crystal; symmetry; method; result
H12IrLiMgOsTh; P-31c; ML-r2SCAN; hole mass 4.1 m_e
CdSbCrS4; Imma; ML-r2SCAN; hole mass 0.88 m_e
plutonyl sulfate (PuO2(SO4)); P21/c; ML-r²SCAN+U; hole mass 9.8 m_e
LiRaGaF6; P312; ML-r2SCAN; hole mass 8.4 m_e
As3Ca2ClO12Sn3; P63/m; ML-r2SCAN; hole mass 1.70 m_e
C4H11BBrF4N; P21/m; ML-r²SCAN+rVV10; hole mass 7.2 m_e
AlF6KNa2; Fm-3m; ML-r2SCAN; hole mass 8.2 m_e
CaMgO6SbY; P-1; ML-r2SCAN; hole mass 3.7 m_e
Br6Pb5S2; C2/m; ML-r²SCAN+rVV10; hole mass 1.44 m_e
B2Cl2H20N4O4Sn26; P-1; ML-r²SCAN+rVV10; hole mass 0.84 m_e
AgCa2CuO4; Cmce; ML-HSE06 with spin-orbit coupling where it matters, averaged at 300 K, over all directions; mean hole mass in HSE06 0.70 mₑ
O10SnTi4; P42/mnm; ML-r²SCAN+rVV10; hole mass 1.80 m_e
Nb4O15Sr5; P-3m1; ML-r2SCAN; hole mass 3.4 m_e
CaSe2Te; Cmc21; ML-r²SCAN+rVV10; hole mass 0.56 m_e
BaPt(BO3)2; R-3; ML-r2SCAN; hole mass 2.75 m_e
I2La2MgN2; I4/mmm; ML-r²SCAN+rVV10; hole mass 0.88 m_e
Na6P4S16Sn3; P21; ML-r2SCAN; hole mass 2.63 m_e
Cl2Ge9H18MnOP6; Pc; ML-r²SCAN+rVV10; hole mass 3.00 m_e
RbScMnSe3; Cmmm; ML-r²SCAN+rVV10; hole mass 2.15 m_e
C16H19N2Sb; P-1; ML-r²SCAN+rVV10; hole mass 6.7 m_e
HgGa2O4; Pnma; ML-r2SCAN; hole mass 2.51 m_e
BiKO8Te2; R-3; ML-r2SCAN; hole mass 3.5 m_e
C20H14CdN16S2; P-1; ML-r²SCAN+rVV10; hole mass 11.9 m_e
CrCsF6; R-3m; ML-r²SCAN+U; hole mass 18.1 m_e
Cd2Si2BSO2; P213; ML-r2SCAN; hole mass 1.99 m_e
FGaO3Ti; P4/m; ML-r2SCAN; hole mass 2.69 m_e
LiNbO3-type manganese metastannate; -; ML-r²SCAN+U; hole mass 4.7 m_e
KZnGaP2; I-4m2; ML-r2SCAN; hole mass 0.57 m_e
Cd3F8Tl2; C2/m; ML-r2SCAN; hole mass 2.25 m_e
AlLiP2S6; R-3m; ML-r²SCAN+rVV10; hole mass 1.49 m_e
BBrH6N6O2; P-1; ML-r²SCAN+rVV10; hole mass 6.9 m_e
C12H14Cu3I3N4S; P-1; ML-r²SCAN+rVV10; hole mass 7.4 m_e